# Machine-learning estimates (not simulated directly)

Calculations on CaMgC2O6(10-11) on InP(110) with ML-r²SCAN+rVV10 with HSE06 band edges yield a valence offset (film less substrate) of -3.02 eV.
Calculations on Cs3Hg2CdF9 (P-3m1, #164) with ML-r2SCAN yield a predicted band gap of 1.88 eV.
Calculations on the β-Al1.5In0.5O3/β-Al0.5In0.25Ga1.25O3 interface (substrate: β-In0.5Ga1.5O3(010)) with an ML model of a dielectric-dependent hybrid+SOC (remark: this method failed a lab check) yield a hole barrier from the first layer into the second of -0.35 eV.
With ML-r2SCAN, we obtain for CsTe4IrPtO2 (Amm2, #38) (at 300 K) an isotopically pure lattice thermal conductivity of 1.60 W/(m K).
Calculations on AgInTe2(001) on hexagonal Si3N4(0001) with ML-r²SCAN+rVV10 with HSE06 band edges yield a valence offset (film less substrate) of 1.20 eV.
Calculations on crystalline MnWC2 on top of HfO2 with ML-r2SCAN (remark: a learned potential made the glass) yield a unrelaxed work of separation of 1.44 J/m².
Calculations on amorphous Si-Al-O-N (cation ratio Si:Al = 88:12, N/(N+O) = 0.11) with an ML model of a learned potential yield a density of 2.35 g/cm³.
With ML-r²SCAN+rVV10 with HSE06 band edges, we obtain for TeO2(101) on SrMg2Bi2(10-11) a valence offset (film less substrate) of -3.54 eV.
With ML-HSE06, we obtain for C at the N position in Mg2GaSbN4 (Pmn21, #31) (remark: further charges may be stable) a transition level above valence band (0/-1) of 1.79 eV.
Calculations on amorphous Si0.57Zr0.2B0.16P0.07Ox with ML-r²SCAN+rVV10 (remark: a learned potential made the glass) yield a density of 2.74 g/cm³.
Calculations on W2B in contact with In2AsP(001) with ML-r²SCAN with HSE06 band edges (remark: this method failed a lab check) yield an electron barrier of -0.02 eV.
Calculations on ScZrMnCo3 (Pm) with ML-HSE06 yield a predicted band gap of 0.00 eV.
Calculations on K2CoTe2(010) surface (Ibam, #72) with ML-r2SCAN yield an ionization potential of 3.51 eV.
With ML-r²SCAN+rVV10, we obtain for CaPtF6(01-12)/InBr(010) (remark: this method failed a lab check) a work of separation of 0.35 J/m².
With ML-r2SCAN, we obtain for KLiW2O7 (P-1) an electronic permittivity by r2SCAN of 3.48.
With ML-r2SCAN, we obtain for Ba10Ni4GeP4 (I4/mcm, #140) a shear modulus of 16.9 GPa.
Calculations on the LaLuO3/PbSnO3 interface (substrate: PrScO3(001)) with an ML model of a dielectric-dependent hybrid+SOC (remark: this method failed a lab check) yield a hole barrier from the first layer into the second of -0.09 eV.
Calculations on Gd2Zn4SiI6O24 (P21/c, #14) with ML-r2SCAN yield a mean linear thermal expansion at 300 K of 10.1 ppm/K.
With ML-r²SCAN+U, we obtain for Na4CdFeCu2N8 (R-3m, #166) a hole mass of 1.67 m_e.
Calculations on Cs4La4Sb7Au8Se(100) surface (I4mm, #107) with ML-r2SCAN yield a surface energy of 0.45 J/m².
With ML-HSE06+SOC, we obtain for the In0.5625Ga0.4375Sb/In0.25Al0.25Ga0.5Sb interface (substrate: AlAs0.375Sb0.625(001)) (remark: this method failed a lab check) a hole barrier from the first layer into the second of 0.20 eV.
With ML-r2SCAN, we obtain for La3Mo4Mn2Ge6C2(211) surface (I4/mmm, #139) a surface energy of 1.46 J/m².
Calculations on Nb3Ir in contact with AlGaN2(0001) with ML-r²SCAN with HSE06 band edges (remark: this method failed a lab check) yield an electron barrier of 1.17 eV.
Calculations on MoSO6 (P2/c, #13) with ML-r²SCAN+U yield a shear modulus of 24.9 GPa.
With ML-r2SCAN, we obtain for Sb2O(SO4)(TeO3) (P-1) a static dielectric constant of 21.0.
Calculations on Sr2VO2F5 (P-1) with ML-HSE06 yield an electronic permittivity of 2.52.
Calculations on KRb5Hg2Se4S (Fm-3m, #225) with ML-HSE06 yield a predicted band gap of 2.51 eV.
Calculations on the Al0.4375Ga0.5625N/AlAs interface (substrate: ZnO(10−10)) with ML-HSE06+SOC (remark: this method failed a lab check) yield a hole barrier from the first layer into the second of -0.72 eV.
With ML-r²SCAN+rVV10 with HSE06 band edges, we obtain for a TiRe(111) contact on tetragonal ZrO2(001) (remark: this method failed a lab check) an electron barrier of 1.31 eV.
With ML-r2SCAN, we obtain for Ba8PdAu2(310) surface (C2/m, #12) a work function of 2.38 eV.
Calculations on amorphous Sb19Te59Se22 with ML-r²SCAN+rVV10 (remark: a learned potential made the glass) yield a density of 5.62 g/cm³.
With ML-r²SCAN with HSE06 band edges, we obtain for C on O's site in ZnWO4 (P2/c) (remark: further charges may be stable) a transition level above valence band (0/-1) of 2.85 eV.